Properties predicted by machine learning for materials that may not exist:

[ML-r2SCAN+rVV10] monoclinic Mg2GaGeN in P21/m: mean κ_lat at 300 K with no phonon–isotope scattering (r2SCAN phonon BTE) = 3.7 W/mK
[ML-r2SCAN+rVV10] trigonal NaSnP (sodium tin phosphide) in P3m1, T/K = 300: lattice thermal conductivity without isotope scattering = 3.6 W/mK